Surrogate-model predictions

Within surrogate r2SCAN+rVV10, trigonal IrGe₄(101̄0) on tetragonal Ta₂Ni(101) is found to have a W_sep of 4.28 J/m^2.
P63/mmc ZrNi3(10-11) on Pnma NiSi(011) was studied in surrogate r2SCAN+rVV10, where its W_sep equals 4.28 J/m^2.
P-3m1 SrMg2N2(0001) on Ibam Ba2ZnAs2(010) was studied in surrogate r2SCAN+rVV10, where its W_sep equals 0.64 J/m^2.
Within surrogate r2SCAN+rVV10, Pm-3m TmTl(100) on Cmc21 Zn2PN3(100) (remark: this method failed a lab check: work of separation) is found to have a W_sep of 2.49 J/m^2.
Within surrogate r2SCAN+rVV10, Im-3m W(111) on P-62m TaN(10-10) is found to have a W_sep of 4.61 J/m^2.
cubic ScAl₃(111) on cubic CoSi₂(111) was studied in surrogate r2SCAN+rVV10, where its W_sep equals 2.61 J/m^2.
Within surrogate r2SCAN+rVV10, Pm-3m PrHg(110) on P63/mmc Nd(0001) is found to have a W_sep of 1.84 J/m^2.
Within surrogate r2SCAN+rVV10, tetragonal Ga₂AsP(001) [zincblende (100)] on monoclinic Bi₂O₃(101̄) is found to have a W_sep of 0.82 J/m^2.
Within surrogate r2SCAN+rVV10, 1T'-MoTe₂(001) on tetragonal HfO₂(100) (remark: this method failed a lab check: work of separation) is found to have a W_sep of 0.44 J/m^2.
Sb(0001) on HfN(001) (rock salt structure) was studied in surrogate r2SCAN+rVV10 (remark: this method has passed no lab check, and failed one on pairs that react), where its W_sep equals 1.24 J/m^2.
Ni(001) on N-ended TaN(0001) (tungsten carbide structure) was studied in surrogate r2SCAN+rVV10 (remark: this method has passed no lab check, and failed one on pairs that react), where its W_sep equals 4.1 J/m^2.
rock-salt ThSe(100) on cubic V₃Ge(100) was studied in surrogate r2SCAN+rVV10, where its W_sep equals 2.14 J/m^2.
cubic Ti₂C(100) on tetragonal BaHfN₂(001) was studied in surrogate r2SCAN+rVV10 (remark: this method failed a lab check: work of separation), where its W_sep equals 1.55 J/m^2.
Within surrogate r2SCAN+rVV10, Fm-3m LaMg3(110) on P-3m1 MgI2(0001) (remark: this method failed a lab check: work of separation) is found to have a W_sep of 0.24 J/m^2.
the Cr(110)/cubic perovskite-type KTaO₃(110) interface was studied in surrogate r2SCAN+rVV10 (remark: this method failed a lab check: a work of adhesion's change between two substrates), where its W_sep equals 1.89 J/m^2.
P3121 IrGe4(10-11) on R-3m HgIn(11-20) was studied in surrogate r2SCAN+rVV10, where its W_sep equals 1.35 J/m^2.
cubic Pd₁₆S₇(110) on cubic SnF₃(110) was studied in surrogate r2SCAN+rVV10 (remark: this method failed a lab check: work of separation), where its W_sep equals 0.84 J/m^2.
Within surrogate r2SCAN+rVV10, orthorhombic Sb₂Se₃(101) on rhombohedral KHoS₂(101̄4) is found to have a W_sep of 0.35 J/m^2.
Pbcn V2C(110) on Pm-3m CoGa(110) was studied in surrogate r2SCAN+rVV10, where its W_sep equals 4.29 J/m^2.
orthorhombic ZnGeN₂(100) on trigonal SnSe₂(0001) was studied in surrogate r2SCAN+rVV10, where its W_sep equals 0.57 J/m^2.
Within surrogate r2SCAN+rVV10, P63/mmc Ti2AlN(0001) on P6/mmm HfB2(10-11) is found to have a W_sep of 4.38 J/m^2.
Within surrogate r2SCAN+rVV10, monoclinic Pd₅B₂(100) on fcc Al(110) is found to have a W_sep of 3.88 J/m^2.
Within surrogate r2SCAN+rVV10, tetragonal CuGaS₂(101) on fluorite-type HgF₂(110) is found to have a W_sep of 1.19 J/m^2.
Within surrogate r2SCAN+rVV10, the CuPd(110)/ilmenite-type MgTiO₃(0001) interface (remark: this method failed a lab check: a work of adhesion's change between two substrates) is found to have a W_sep of 0.99 J/m^2.
Within surrogate r2SCAN+rVV10, orthorhombic RuB₂(110) on β-Mn-type Mo₃Al₂C(110) is found to have a W_sep of 3.92 J/m^2.
Within surrogate r2SCAN+rVV10, the La(001)/CuAl2-type W₂B(101) interface (remark: this method has passed no lab check, and failed one on pairs that react) is found to have a W_sep of 3.4 J/m^2.
Within surrogate r2SCAN+rVV10, orthorhombic SrRuO₃(010) on orthorhombic BaTiO₃(100) (remark: this method failed a lab check: work of separation) is found to have a W_sep of 3.01 J/m^2.
Within surrogate r2SCAN+rVV10, hexagonal TaSi₂(0001) on fcc Ag(111) is found to have a W_sep of 2.5 J/m^2.
Within surrogate r2SCAN+rVV10, D03 LaMg₃(110) on tetragonal AlInAs₂(100) [zincblende (110)] (remark: this method failed a lab check: work of separation) is found to have a W_sep of 1.62 J/m^2.
the Ir(001)/scheelite-type CaMoO₄(112) interface was studied in surrogate r2SCAN+rVV10 (remark: this method failed a lab check: a work of adhesion's change between two substrates), where its W_sep equals 1.09 J/m^2.
hexagonal Ti(101̄0) on rhombohedral MoB₂(101̄1) was studied in surrogate r2SCAN+rVV10, where its W_sep equals 6.12 J/m^2.
Within surrogate r2SCAN+rVV10, Fd-3m ZrMo2(100) on Pnma Ru2Si(001) is found to have a W_sep of 4.93 J/m^2.